compound, space group, method, result
Pd2ZnAl4, #8, ML-DFT-r2SCAN, imaginary dielectric function ε_2 (interband only) at 1 eV 34.0
Mg2VNi3W2O13, #1, ML-DFT-r2SCAN, F_vib(100 K) 70.1 meV atom⁻¹